Estimates for ideal, clean interfaces

surrogate r2SCAN+rVV10 gives Ag (001) in contact with TaB (101) (CrB structure) (remark: this method has passed no lab check, and failed one on pairs that react) an ideal work of separation of 2.3 J m⁻².
surrogate r2SCAN+rVV10 gives Fe (110) [Im-3m] grown on Nb$_{2}$Se (100) [C2/m] an ideal work of separation of 3.1 J m⁻².
surrogate r2SCAN+rVV10 predicts that Pt (001) in contact with C (0001) (graphite structure) (remark: this method failed its lab check) has an ideal work of separation of 0.5 J m⁻².
surrogate r2SCAN+rVV10 gives R-3m NaRhO2(0001) on Fm-3m ZrO2(111) an ideal work of separation of 0.8 J m⁻².
surrogate r2SCAN+rVV10 gives VFeSb (100) [F-43m] grown on ZnGa$_{2}$O$_{4}$ (100) [Fd-3m] an ideal work of separation of 2.4 J m⁻².
surrogate r2SCAN+rVV10 gives P42/mnm IrO2(110) on I-42d CuInTe2(001) (remark: this method failed a lab check: work of separation) an ideal work of separation of 1.7 J m⁻².
surrogate r2SCAN+rVV10 predicts that NbAu$_{2}$ (10-10) [P6/mmm] grown on MoO$_{3}$ (100) [Pnma] (remark: this method failed a lab check: work of separation) has an ideal work of separation of 2.8 J m⁻².
surrogate r2SCAN+rVV10 gives Pt$_{2}$Si (101) [I4/mmm] grown on KI (110) [Fm-3m] (remark: this method failed a lab check: work of separation) an ideal work of separation of 0.6 J m⁻².